Crystal  Space group  Method  Result
La2Ir3As2  C2/m  ML-DFT-r2SCAN  free-carrier plasma frequency 2.8 eV
tetragonal La₃RuN₅ (lanthanum ruthenium nitride)  P4/ncc  ML-r2SCAN+rVV10  free-carrier plasma frequency 1.4 eV
orthorhombic intermetallic Sc₅TiPd₆  Immm  ML-DFT-r2SCAN  free-carrier plasma frequency 4.6 eV
monoclinic intermetallic Sr₃Pd₂Mg₄  C2/m  ML-DFT-r2SCAN  free-carrier plasma frequency 3.8 eV
Mg6CrNi4BiO14  Pmmn  ML-r2SCAN+U  free-carrier plasma frequency 0.8 eV
hexagonal LaAl₆In₃Pd₂₁Au₅  P6₃mc  ML-DFT-r2SCAN  free-carrier plasma frequency 3.2 eV
tetragonal intermetallic NiAu₂Zn  P4/mmm  ML-DFT-r2SCAN  free-carrier plasma frequency 5.1 eV
tetragonal intermetallic Sc₂Ni₃AgGa₄  P4̄m2  ML-DFT-r2SCAN  free-carrier plasma frequency 4.8 eV
monoclinic intermetallic Au₈ZnSn₂  C2/m  ML-DFT-r2SCAN  free-carrier plasma frequency 5.8 eV
monoclinic AuBiSb₂ (gold bismuth antimonide)  C2/m  ML-r2SCAN+rVV10  free-carrier plasma frequency 7.7 eV
NiFeSi6  P-6m2  ML-r2SCAN+rVV10  free-carrier plasma frequency 4.0 eV
Ba3Ag2  P4/mbm  ML-DFT-r2SCAN  free-carrier plasma frequency 2.1 eV
rhombohedral Ti₆Ni₃Ag₃Te₁₆ (titanium nickel silver telluride)  R3̄m  ML-DFT-r2SCAN  free-carrier plasma frequency 1.6 eV
orthorhombic Ca₂ScAgAu₂In₃  Amm2  ML-DFT-r2SCAN  free-carrier plasma frequency 3.9 eV
orthorhombic LiTeI₄  Cccm  ML-r2SCAN+rVV10  free-carrier plasma frequency 4.1 eV
tetragonal intermetallic Hf₃SnIr₃Pd₂  P4/mbm  ML-r2SCAN, from the Fermi surface  average plasma frequency 3.6 eV
ZrFe2NiGe2Mo2  Pm  ML-DFT-r2SCAN  free-carrier plasma frequency 1.8 eV
tetragonal ScCo₂Ni₂P₃ (scandium cobalt nickel phosphide)  P4/mmm  ML-DFT-r2SCAN  free-carrier plasma frequency 3.7 eV
hexagonal Ir₆ZnP₄ (iridium zinc phosphide)  P6̄m2  ML-DFT-r2SCAN  free-carrier plasma frequency 3.0 eV
orthorhombic intermetallic Sr₆Mg₂In  Fmmm  ML-DFT-r2SCAN  free-carrier plasma frequency 3.0 eV
orthorhombic intermetallic Pd₂ZnIn₂  Immm  ML-DFT-r2SCAN  free-carrier plasma frequency 6.9 eV
Al10CoB3  Aea2  ML-DFT-r2SCAN  free-carrier plasma frequency 4.2 eV
Ba2BiPtO6  Fm-3m  ML-DFT-r2SCAN  free-carrier plasma frequency 2.5 eV
monoclinic ZnCrS₄ (zinc chromium sulfide)  C2/m  ML-r2SCAN+rVV10  free-carrier plasma frequency 1.9 eV